{"compound": "orthorhombic B22BeC8Mg2", "space_group": "Pca21", "method": "ML-r2SCAN meta-GGA", "shear modulus [GPa]": 207}
{"compound": "tetragonal CuIn4RhTi12Y4", "space_group": "P4/mbm", "method": "ML-r2SCAN meta-GGA", "shear modulus [GPa]": 45.9}
{"compound": "TbYPd2In4", "space_group": "Amm2", "method": "ML-r2SCAN meta-GGA", "shear modulus [GPa]": 37.9}
{"compound": "monoclinic As2Hf4RhS4", "space_group": "P2/m", "method": "ML-r2SCAN meta-GGA", "shear modulus [GPa]": 53}
{"compound": "monoclinic AsCoO6Zn2", "space_group": "C2/c", "method": "ML-r²SCAN+U", "shear modulus [GPa]": 72}
{"compound": "cubic IrLa", "space_group": "Pm-3m", "method": "ML-r2SCAN meta-GGA", "shear modulus [GPa]": 22.0}
{"compound": "orthorhombic BS3Tm4", "space_group": "Cmmm", "method": "ML-r²SCAN+D3", "shear modulus [GPa]": 70}
{"compound": "orthorhombic SiSe (silicon monoselenide)", "space_group": "Cmc21", "method": "ML-r2SCAN meta-GGA", "shear modulus [GPa]": 16.2}
{"compound": "hexagonal Ca2IrO3", "space_group": "P6122", "method": "ML-r2SCAN meta-GGA", "shear modulus [GPa]": 57}
{"compound": "ZnBeTe2", "space_group": "R3m", "method": "ML-r2SCAN meta-GGA", "shear modulus [GPa]": 31.7}
{"compound": "Y3FeO6", "space_group": "Cmc21", "method": "ML-r²SCAN+rVV10", "shear modulus [GPa]": 66}
{"compound": "Zn2ZrF7", "space_group": "C2/c", "method": "ML-r²SCAN+rVV10", "shear modulus [GPa]": 31.9}
{"compound": "orthorhombic Ho2O5Pb", "space_group": "Pnma", "method": "ML-r2SCAN meta-GGA", "shear modulus [GPa]": 64}
{"compound": "trigonal Au4Ge", "space_group": "P-3m1", "method": "ML-r2SCAN meta-GGA", "shear modulus [GPa]": 14.1}
{"compound": "hexagonal ScO (scandium monoxide)", "space_group": "P63/mmc", "method": "ML-DFT (PBEsol)", "shear modulus [GPa]": 105}
{"compound": "tetragonal AlBaGa", "space_group": "P4/nmm", "method": "ML-r2SCAN meta-GGA", "shear modulus [GPa]": 21.2}